Estimates only: a machine-learned model predicted what each named method would give, and no value below is a calculation or measurement. Some random noise has been added.

Question: For a platinum–chlorine defect pair (Pt_Sc–Cl_O) in cubic scandium(III) oxide (Ia-3), what is the binding energy (positive if they attract) (between neutral defects) in ML-HSE06? Answer: 1.4 eV.
The ML-HSE06 functional places the binding energy Eb for neutral defects (positive means attraction) for interstitial Pt next to interstitial S in wurtzite GaN (P63mc) at 3.27 eV.
System: one La atom in place of a host W atom with In at a site normally held by W as its nearest neighbour in WS₂ monolayer (remark: all defects neutral); functional: ML-HSE06; defect-defect binding energy: 1.14 eV.
Going by ML-HSE06, the association energy (neutral pair from neutral constituents, positive if bound) for a defect pair of a beryllium-on-zinc substitution and a vacancy on the indium sublattice in InGaZnO4 (P2/m, no. 10, an ordered alloy) should be 0.12 eV.
With ML-HSE06, the binding energy (> 0 is attractive) for neutral pair from neutral constituents for interstitial Fe next to interstitial Mn in α-Al2O3 (R-3c) is -0.03 eV.
The ML-HSE06 binding energy (positive if they attract) (between neutral defects) for O in an interstitial position adjacent to Ta in an interstitial position in 4H-SiC is 2.55 eV.
In ML-HSE06, the pair binding energy for neutral defects (positive = bound) associated with a defect pair of the Y vacancy and Y-site In in cubic O3Y2 (Ia-3) is -0.9 eV.
Evaluating the complex binding energy (energy released on pairing) for neutral pair from neutral constituents for a Be_Ga-Li_Ga pair in zincblende GaSb with ML-HSE06 gives 0.2 eV.
Within ML-HSE06, the binding energy (positive if they attract) (between neutral defects) for P on O's site next to interstitial Al in alpha-quartz GeO2 (P3121) comes to 3.48 eV.
ML-HSE06 | the vacancy-C pair (Va_Sr–C_i) in tetragonal strontium titanate | binding energy (positive if they attract) (between neutral defects) | 3.07 eV
For the association energy (energy released on pairing, with all species neutral) of the first-neighbour pair formed by Al substituting for W and the As-on-S substitution in WS₂ monolayer, ML-HSE06 yields 0.93 eV.
ML-HSE06 predicts the E_bind for neutral defects (energy released on pairing) for the Co_i–B_i pair in ZnSe (zinc monoselenide) to be 2.8 eV.
The table lists the ML-HSE06 binding energy E_b for neutral pair from neutral constituents (isolated defects minus complex) for a Sb_As-Cu_In pair in CuAu-I ordered In0.5Ga0.5As (P-4m2, No. 115, an ordered alloy) as -0.1 eV.
